Machine-learning estimates for possibly hypothetical materials.

Crystal & Symmetry & System & Functional & Remark & Result \\
\hline
HfGe5Te5Mo2At6 & I-42m & - & ML-r2SCAN+rVV10 & - & shear modulus G 15.7 GPa \\
rhombohedral Na$_{3}$Te$_{3}$AsP$_{2}$ & No. 146 & - & ML-r2SCAN+rVV10 & - & CBM effective mass 0.64 m0 \\
Pt (110) (Fm$\bar{3}$m)/CaSc$_{2}$O$_{4}$ (100) (Pnma) & - & - & ML-r2SCAN+rVV10 with HSE06 band edges & this method failed a lab check & φ$_{Bn}$ 2.81 eV \\
HgZnSn2P4 & I-4 & (100) surface & ML-r2SCAN+rVV10 & - & surface energy per unit area 0.84 J/m2 \\